Machine-learning estimates, not calculations

ML-predicted r2SCAN+rVV10 run on cubic FeNi3(110)/orthorhombic Ca3VN3(010) stack (remark: this method failed a lab check: work of separation) finished: work of separation = 1.4 J/m2
ML-predicted r2SCAN+rVV10 run on Au(111) coating on α-MoB-structured WB(110) (remark: this method has passed no lab check, and failed one on pairs that react) finished: work of separation = 2.45 J/m2